Estimates, from a fitted model

Columns: ML-estimated linear thermal expansion coefficient [10⁻⁶ K⁻¹]; ML-estimated thermal conductivity λ [W/(m K)]
CeLi$_2$TeO$_6$ | 13.1 3.18
Mo$_5$Ag$_4$O$_{17}$ | 14.4 1.50
V0.06Nb0.94S0.98 | 9.6 16.2
Li$_{0.98}$Fe$_{0.1}$Co$_{0.9}$O$_2$ | 12.6 7.4
LaCr$_{0.4}$Mg$_{0.6}$O$_3$ | 10.5 3.18
C$_7$Ge$_2$Si$_2$Ti$_{11}$ | 9.3 32.1
AuLiO$_2$ (P2$_1$/c) | 16.5 5.7
Pt$_{0.95}$Ir$_{0.05}$ | 8.7 47.0
Fe$_2$B$_2$S$_3$O$_8$ | 9.3 3.95
Ba0.9Mg0.1LiF2.8O0.1 | 27.2 2.49
Ti$_{20}$Mg$_3$B$_6$ | 9.0 19.9
NaCrIr$_2$O$_6$ | 8.3 6.5
Si$_6$P | 4.2 20.7
Ho3AuO6 | 9.1 2.98
Cd0.75Ge0.25 | 27.3 38.8
TmPS$_4$ | 11.4 2.11